Machine-learning estimates, not calculations

{"compound": "SrRuO3(010) covered by Pt2Si3(10-10)", "method": "surrogate r2SCAN+rVV10", "work of separation [J/m²]": 2.22}
{"compound": "YNi2(110) covered by La2BiO2(101)", "method": "surrogate r2SCAN+rVV10", "work of separation [J/m²]": 2.37}
{"compound": "BiInO3(110) covered by PrOI(001)", "method": "surrogate r2SCAN+rVV10", "work of separation [J/m²]": 0.22}
{"compound": "Im-3m Na(100) on P6/mmm YCu5(0001)", "method": "surrogate r2SCAN+rVV10", "work of separation [J/m²]": 1.36}
{"compound": "TiTc(111) covered by Ta(110)", "method": "surrogate r2SCAN+rVV10", "work of separation [J/m²]": 4.84}
{"compound": "Pd3Sn(100) covered by Ag2F(01-11)", "method": "surrogate r2SCAN+rVV10", "work of separation [J/m²]": 2}
{"compound": "V2AlC(0001) covered by Zr2InN(0001)", "method": "surrogate r2SCAN+rVV10", "work of separation [J/m²]": 4.53}
{"compound": "BaF2(111) covered by SrSe(100)", "method": "surrogate r2SCAN+rVV10", "work of separation [J/m²]": 0.43}
{"compound": "Ba2PCl(01-12) covered by CoSn2(110)", "method": "surrogate r2SCAN+rVV10", "remark": "this method failed a lab check: work of separation", "work of separation [J/m²]": 0.96}
{"compound": "RbTbSe2(10-14) covered by NbGa3(001)", "method": "surrogate r2SCAN+rVV10", "remark": "this method failed a lab check: work of separation", "work of separation [J/m²]": 0.78}
{"compound": "ZrN(100) covered by Nb3Ge(100)", "method": "surrogate r2SCAN+rVV10", "work of separation [J/m²]": 2.67}
{"compound": "ZrN(100) covered by TaIr3(100)", "method": "surrogate r2SCAN+rVV10", "work of separation [J/m²]": 3.62}
{"compound": "YZn(111) covered by Zr2Ni(110)", "method": "surrogate r2SCAN+rVV10", "work of separation [J/m²]": 3.7}
{"compound": "Pm-3m SrTl(110) on Pm-3m YbPd(111)", "method": "surrogate r2SCAN+rVV10", "work of separation [J/m²]": 1.89}
{"compound": "B4C(010) covered by SrIn2O4(100)", "method": "surrogate r2SCAN+rVV10", "work of separation [J/m²]": 3.51}
{"compound": "W5Si3(110) covered by Pt3Ge2(100)", "method": "surrogate r2SCAN+rVV10", "work of separation [J/m²]": 4.24}